We used a machine-learned model to estimate what the named method would give for every value below; these are not calculations or measurements. Some random noise has been added.

For an extra Ag atom between lattice sites placed at the Ni3Si-on-Ge (001) interface (remark: an idealized interface), the surrogate r²SCAN interface segregation energy is -2.00 eV.
What does surrogate HSE06 give for the E_b for neutral defects (positive if bound) of the Pt–Fe complex (PtGe–FeGe) in zinc-blende SiGe (F-43m, ordered alloy phase)? about 0.3 eV.
We report the surrogate r²SCAN interfacial work of separation for a film of K (110) on TiAl-terminated antiperovskite-structured Ti3AlC (001) with 8.7e14 C atoms per square centimetre at the interface (remark: not checked against measurements) as 0.4 J m⁻².
System: the Mg (0001)/ζ-Fe2N-structured Mo2C (111) stack with H at an areal density of 3.1 nm^-2 between the layers (remark: this method has passed no lab check, and failed one on pairs that react); functional: surrogate r2SCAN+rVV10; relaxed work of separation (cost per unit area of detaching the film, with the impurity on the more favourable face): 2.5 J m⁻².
The binding energy of the complex for neutral defects (isolated defects minus complex) obtained with surrogate HSE06 for interstitial H neighboring interstitial W (H<sub>i</sub>–W<sub>i</sub>) in InP (indium monophosphide) is 1.9 eV.
Going by surrogate HSE06, the trap binding energy (last interstitial only, all species neutral, positive if trapped) for S at an interstitial site trapped by a complex of one vacancy and four Ge on adjoining lattice sites in diamond cubic Si (Fd-3m) should be 4.4 eV.
The value we adopt for the surrogate HSE06 incremental binding energy (separate cluster and interstitial minus the combined complex, all neutral) of a vacancy whose nearest neighbours include one Sn in Ge with the C_i defect attached is 4.05 eV.
